Formula  Symmetry  System  Method  Total energy change on exchanging the positions of two nearby atoms [eV]
MgNi2  Fd-3m  pair of Ni_Mg and Mg_Ni antisite defects, charge: 0  ML-DFT (r2SCAN)  1.44
YCuZnIn  F-43m  pair of Cu_Zn and Zn_Cu antisite defects, charge: 0  ML-DFT (r2SCAN)  0.15
BaSrCrRuO6  F-43m  Sr and Ba on each other's sites, charge: 0  ML-DFT (r2SCAN)  0.32
MgAlZr2N4  Imma  pair of Mg_Zr and Zr_Mg antisite defects, charge: 0  ML-DFT (r2SCAN)  -0.78
CuMnPu2O8  Cmmm  Pu and Cu on each other's sites, charge: 0  ML-DFT (r2SCAN)  1.20
Ag5ZnAl2  Pbam  pair of Ag_Zn and Zn_Ag antisite defects, charge: 0  ML-DFT (r2SCAN)  -0.07
Ca4MgGa5  P4/mmm  Mg and Ca on each other's sites, charge: 0  ML-DFT (r2SCAN)  0.29
CoGa3  Pnma  pair of Ga_Co and Co_Ga antisite defects, charge: 0  ML-DFT (r2SCAN)  1.97
Sr4MnTl3  I-4m2  pair of Mn_Tl and Tl_Mn antisite defects, charge: 0  ML-DFT (r2SCAN)  0.22
CuCdMn2O6  C2/m  pair of Mn_Cu and Cu_Mn antisite defects, charge: 0  ML-DFT (r2SCAN)  1.43
La4Mg7Pt6  C2/m  pair of La_Mg and Mg_La antisite defects, charge: 0  ML-DFT (r2SCAN)  1.05
Y6Pd23Sb  Fm-3m  pair of Y_Pd and Pd_Y antisite defects, charge: 0  ML-DFT (r2SCAN)  1.97